Wherever a method is named below, the value is a machine-learned estimate of what it would give, not a calculation or measurement. Some random noise has been added.

Density functional theory with ML-r2SCAN+rVV10 puts the work of separation (relaxed, with the impurity staying on whichever surface gives the lower energy) for TiSi(210) (FeB structure) coated with Sn(100), with 4.1e14 B atoms per square centimetre at the boundary (remark: this method has passed no lab check, and failed one on pairs that react) at 1.7 J/m2.
For the Mg(0001)/Ti-ended 211 MAX-type Ti2AlN(0001) interface after the addition of 0.92 ML of F (remark: not checked against measurements), the separation energy per unit area (after relaxation, impurity kept on the side that minimizes the energy) at the ML-r2SCAN level of theory is 0.2 J/m2.
Going by ML-r2SCAN+rVV10, the impurity-modified work of separation for Mo(110)/baddeleyite-type HfO2(111) with an amount of H equivalent to 0.43 ML between film and substrate (remark: this method failed a lab check: a work of adhesion's change between two substrates) should be 1.3 J/m².
What does ML-r2SCAN+rVV10 give for the impurity-modified work of separation of a layer of Al3Sc(111) on a substrate of TiSi2(001) (C49 structure) with 13.4 atoms of Mg per square nanometre sandwiched between them (remark: this method has passed no lab check, and failed one on pairs that react)? 1.7 J/m2.
Next is Pd(111) on tetragonal zirconia-type HfO2(101) with a sheet density of 4.5e14 Mn atoms per cm² trapped beneath the film (remark: not checked against measurements), where ML-r2SCAN puts the relaxed work of separation at 1.1 J/m².
According to ML-r2SCAN+rVV10, the relaxed separation work for an interface holding 1.1e15 H atoms per square centimetre between Ga(010) and rock salt-type NaF(001) (remark: this method failed a lab check: a work of adhesion's change between two substrates) equals 0.1 J/m².
For an overlayer of W(110) on HfN(110) (rock salt structure) with 8.1 atoms of C per square nanometre at the buried interface (remark: this method has passed no lab check, and failed one on pairs that react), we find the ML-r2SCAN+rVV10 relaxed film-substrate work of separation to be about 4.4 J/m².
The entry for a film of Pt(001) on La2SiO5(100) (X1 oxyorthosilicate structure) with 1.1e15 S atoms per square centimetre at the interface (remark: this method failed a lab check: a work of adhesion's change between two substrates) records the ML-r2SCAN+rVV10 work of adhesion (energy per area to part the interface into relaxed surfaces, leaving the impurity where the energy is lower) as about 0.55 J/m².
ML-r2SCAN | the NiAl(110)/ThO2(111) (fluorite structure) junction incorporating 1.3e15 S atoms per square centimetre (remark: not checked against measurements) | work of separation (relaxed, with the impurity staying on whichever surface gives the lower energy) | about 0.1 J/m2
